CsRbGd2Te4 (space group P-6m2, hexagonal) / ML-r2SCAN+rVV10 / Poisson's ratio: 0.255
LiSrZr2F11 (space group P-3, trigonal) / ML-DFT (r2SCAN) / Poisson's ratio: 0.265
Sr3MgV14Ni2 (space group Pmma, orthorhombic) / ML-DFT (r2SCAN) / Poisson's ratio: 0.282
La5PdCu2 (space group I4/mcm, tetragonal) / ML-DFT (r2SCAN) / Poisson's ratio: 0.413
MoS (space group Pnma) / ML-DFT (r2SCAN) / Poisson's ratio: 0.269
CrSbS2 (space group P2/c, monoclinic) / ML-DFT (r2SCAN) / Poisson's ratio: 0.325
Sr3Ca10La12Rh2 (space group Fm-3m, cubic) / ML-DFT (r2SCAN) / Poisson's ratio: 0.287
Ag6TeF12 (space group R-3) / ML-DFT (r2SCAN) / Poisson's ratio: 0.427
BaMg2Au2Sn2 (space group R-3m, rhombohedral) / ML-DFT (r2SCAN) / Poisson's ratio: 0.294
Tm4Ir13N4 (space group Pma2) / ML-DFT (r2SCAN) / Poisson's ratio: 0.294
Sn4AlSe3 (space group Pm-3m, cubic) / ML-DFT (r2SCAN) / Poisson's ratio: 0.313
AgAuIn (space group I4mm, tetragonal) / ML-DFT (r2SCAN) / Poisson's ratio: 0.428